Estimated by a model fitted to DFT

Within estimated r²SCAN+rVV10, cubic TiW(100) [bcc (100)] on top of cubic YPt₂(111) is found to have a work of separation (WoS) of 4.2 J/m^2.

Pnma Nb2C(100) on Pnma BaI2(001) was studied in estimated r²SCAN+rVV10 (remark: this method failed a lab check: work of separation), where its work of separation (WoS) equals 1 J/m^2.